Surrogate-model predictions

Cr3C(011) with a Ti6Ge5(010) overlayer by ML-predicted r2SCAN+rVV10 => W_sep 4.92 J/m2
F-43m GaP(100) on Fm-3m Cs2TeBr6(111) by ML-predicted r2SCAN+rVV10 => W_sep 0.24 J/m2
I4/mmm TiH2(101) on R-3m Sb(0001) by ML-predicted r2SCAN+rVV10 => W_sep 0.8 J/m2
Fm-3m NiSi2(110) on F-43m ScNiBi(110) by ML-predicted r2SCAN+rVV10 (remark: this method failed a lab check: work of separation) => W_sep 2 J/m2
Be(0001) on Ta-terminated TaN(0001) (tungsten carbide type) by ML-predicted r2SCAN+rVV10 (remark: this method has passed no lab check, and failed one on pairs that react) => W_sep 5 J/m2
cubic HfO2(111) with a Ba4Ta2O9(0001) overlayer by ML-predicted r2SCAN+rVV10 => W_sep 0.39 J/m2
FeAs2(101) with a Ti3AlN(110) overlayer by ML-predicted r2SCAN+rVV10 (remark: this method failed a lab check: work of separation) => W_sep 3.81 J/m2
CaZn2As2(0001) with a Ti5Si3(0001) overlayer by ML-predicted r2SCAN+rVV10 (remark: this method failed a lab check: work of separation) => W_sep 2.89 J/m2
Ta2Si(112) with an Al(111) overlayer by ML-predicted r2SCAN+rVV10 => W_sep 3.73 J/m2
TaO2(100) with a TiAl(110) overlayer by ML-predicted r2SCAN+rVV10 => W_sep 2.24 J/m2
Ni(100) with a HoHg(110) overlayer by ML-predicted r2SCAN+rVV10 => W_sep 3.27 J/m2
KF(100) with a Sc3InN(110) overlayer by ML-predicted r2SCAN+rVV10 (remark: this method failed a lab check: work of separation) => W_sep 0.79 J/m2
Ir2P(110) with a MnPt(110) overlayer by ML-predicted r2SCAN+rVV10 => W_sep 3.85 J/m2
ThN(100) with a bcc W(100) overlayer by ML-predicted r2SCAN+rVV10 => W_sep 3.11 J/m2
TiGe2(111) with a Zr(10-11) overlayer by ML-predicted r2SCAN+rVV10 => W_sep 3.47 J/m2
Ti2GaC(0001) with a SrPd5(11-21) overlayer by ML-predicted r2SCAN+rVV10 => W_sep 4.35 J/m2